Properties predicted by machine learning for materials that may not exist

compound  space group  system  functional  remark  result
Cs8Zn11GeTe16  Pbca  -  ML-hybrid DFT (HSE06)  -  predicted band gap 2.21 eV
Cs2CaGeO4  I-4  (100) surface  ML-DFT (r2SCAN)  -  ionization potential 4.71 eV
cubic CsBr(110)/hexagonal ZnO(101̄0) junction  -  -  ML-r2SCAN+rVV10  this method failed a lab check  work of separation 0.56 J/m²
CdZnSn2As4  I-4  Zn on Cd's site, in the growth that favours it most  ML-r2SCAN with HSE06 band edges  further charges may be stable  formation energy with Fermi level in mid gap -0.02 eV
orthorhombic Te₅Ga₂Bi₆ (100)  Pbam, No. 55  -  ML-r2SCAN+rVV10  -  work function 4.37 eV
orthorhombic HfFeCo₃Tc₃O₁₄  Cmmm, No. 65  calculated at 300 K  ML-r2SCAN+U  -  isotopically pure lattice thermal conductivity 8.6 W/(m K)
a-Te₈₀S₁₀Ge₅Si₅  -  -  ML-r2SCAN+rVV10  a learned potential made the glass  formation energy 0.05 eV/atom
amorphous Se95Ta5 oxynitride with 33% N  -  -  an ML model of a learned potential  -  density 3.97 g/cm³